InAs/Hg0.1875Cd0.8125S heterojunction, pseudomorphic on AlAs(001); ML-HSE06+SOC (remark: this method failed a lab check); hole barrier from InAs into Hg0.1875Cd0.8125S: 1.40 eV
orthorhombic RbIO2F2 (#29); ML-r²SCAN; static dielectric constant ε_0: 6.14
NbCo in contact with a-HfO2; ML-r²SCAN (remark: a learned potential made the glass; this method failed a lab check); EWF: 3.83 eV
TaCo4Rh (F-43m); ML-r²SCAN; shear modulus G: 94 GPa
SrSnO3/Sr0.5Pb0.5TiO3 heterojunction, pseudomorphic on AgNb0.75Sb0.25O3(001); an ML model of a dielectric-dependent hybrid+SOC (remark: this method failed a lab check); electron barrier from SrSnO3 into Sr0.5Pb0.5TiO3: -0.25 eV
non-crystalline Al0.37La0.32In0.17Hf0.14O1.57; ML-r²SCAN (remark: a learned potential made the glass); total dielectric constant (electronic + ionic): 16.8
amorphous Ti5Se95; ML-r2SCAN with HSE06's shift (remark: a learned potential made the glass; this method failed a lab check); estimated Tauc bandgap E_g: 1.42 eV
amorphous Y47Al28Hf25 oxide; ML-r2SCAN+rVV10 (remark: a learned potential made the glass); formation energy: -3.67 eV/atom